A fitted model's guesses for possibly hypothetical materials:

Calculations on amorphous Si66B25Al9 oxide with ML-DFT (r2SCAN) (remark: a learned potential made the glass) yield a static dielectric constant of 3.84.
With ML-DFT (r2SCAN), we obtain for amorphous La73Si27 oxide (remark: a learned potential made the glass) a static dielectric constant of 20.0.